Cs3AsS4 in Pnma, (011) surface; ML-r2SCAN+rVV10; filled surface-state level above Ev 0.320 eV
Ca2SiGeN4 in Pmn21, (110) surface; ML-r²SCAN; filled surface-state level above Ev 0.166 eV
gadolinium manganese oxide (Gd2Mn2O7) in Fd-3m, (331) face; ML-r²SCAN; filled surface-state level above Ev 0.58 eV
TlHgAsO4 in P21, (001) face; ML-r²SCAN; filled surface-state level above Ev 0.132 eV
CrVO4-type aluminum phosphate, (041) face; ML-r2SCAN+U; filled surface-state level above Ev 0.480 eV
Na2InBO4 in I-4, (112) face; ML-r²SCAN; filled surface-state level above Ev 0.492 eV
SrGe(SbO4)2 in Cmce, (110) face; ML-r²SCAN; filled surface-state level above Ev 0.56 eV
sodium zinc cadmium bromide (NaZnCdBr5) in I4/mcm, (112) face; ML-r2SCAN+rVV10; filled surface-state level above Ev 0.295 eV
CaZrN2 in Pmmn, (010) surface; ML-r²SCAN; filled surface-state level above Ev 0.141 eV
K4MgW3O12 in P-1, (010) surface; ML-r²SCAN; filled surface-state level above Ev 0.255 eV
copper zinc molybdenum oxide (Cu2ZnMoO6) in I4/m, (112) face; ML-r²SCAN; filled surface-state level above Ev 0.257 eV
Ra2As2O7 in Imma, (110) face; ML-r²SCAN; filled surface-state level above Ev 0.260 eV